Machine-learning estimates, not calculations

- 4H-carborundum, F-S pair (FC–SC): estimated hybrid DFT (HSE06) (remark: shallow levels aren't counted) transition level ε(+2/+1) measured from the VBM 2.04 eV
- InGaAs2 (space group P-4m2), Be migration by the interstitial mechanism, ordered zinc-blende, charge 0: ML-DFT (r2SCAN) migration barrier 0.84 eV
- 2H-tungsten(IV) sulfide (space group P6₃/mmc, hexagonal), C-Si pair (CS–SiW): ML-predicted hybrid DFT (HSE06) (remark: shallow levels aren't counted) transition level ε(-1/-2) measured down from the CBM 0.6 eV
- low quartz (silicon(IV) oxide), As-Mg pair (AsO–MgSi): ML-hybrid DFT (HSE06) complex binding energy for neutral pair from neutral constituents (energy cost of separating the pair) 5.26 eV